crystal & symmetry & case & functional & result \\
\hline
KFrB$_2$Br$_8$ & No. 147 & - & ML-HSE06 & predicted direct gap E$_g$,dir with spin-orbit coupling included 5.83 eV \\
La2RhPt3Ga4 & P-4m2 & - & ML-r2SCAN & minimum unscreened plasma energy over polarizations 2.73 eV \\
Li$_3$K$_2$Cs$_{15}$At$_8$F$_{12}$ & No. 3 & - & ML-r2SCAN+SOC & energy separation of the spin-split valence bands 0.11 meV \\
MgLaNaC$_3$N$_6$ & No. 2 & evaluated at temperature T = 300 K & ML-r2SCAN & wavenumber below which vibrational modes carry 50% of the heat current 61.6 cm⁻¹ \\